Calculated results with some random noise added

Within approximate DFT-HSE06, a beryllium-for-aluminum substitution next to a hafnium-for-aluminum substitution in Al1 N1 is found to have a (+/0) donor level above the valence band of 0.64 eV. A nitrogen-for-oxygen substitution next to fluorine at an interstitial site in monoclinic HfO2 in P2_1/c was studied in approximate DFT-HSE06 (remark: N_O–F_i(0) can rearrange into a lower defect; N_O–F_i can rearrange into a lower defect), where its (0/2−) transition level above the valence band equals 2.92 eV. A carbon-for-silicon substitution next to copper at an interstitial site in low quartz (SiO2) was studied in approximate DFT-HSE06 (remark: the host may rearrange around C_Si–Cu_i(-1); C_Si–Cu_i can rearrange into a lower defect), where its acceptor ionization energy (0/−) equals 5.12 eV. Within approximate DFT-HSE06, B on N's site in h-BN in P63/mmc (remark: B_N(+1) may not be converged) is found to have a (+/0) donor level above the valence band of 0.78 eV.